Estimates, from a fitted model

Columns: ML-estimated in-plane lattice constant [Å]; ML-estimated formation enthalpy [eV/atom]; ML-estimated polycrystalline bulk modulus [GPa]; ML-estimated thermal conductivity k [W/(cm K)]
cubic Mg4P6ON12 (space group I-43m, #217), 8.33 -1.1 160 0.106
cubic NaNbWSe6 (space group Fd-3m, #227), 9.09 -0.65 26 0.0133
hexagonal Zr2PbN (space group P63/mmc, #194), 3.393 -1.2 140 0.187
GaInNiO4 (space group Fd-3m), 6.48 -1.9 190 0.061
hexagonal EuAl8.64Ga0.36Co2 (space group P6/mmm, #191), 7.73 -0.41 90 0.329
Tl2PbCl6 (space group P-3m1), 7.55 -1.0 21 0.00501
tetragonal LaCuPO (space group P4/nmm, #129), 3.933 -2.0 110 0.0281
rhombohedral Li0.4Rb1.6TlInCl6 (space group R-3m, #166), 9.05 -1.7 17 0.00434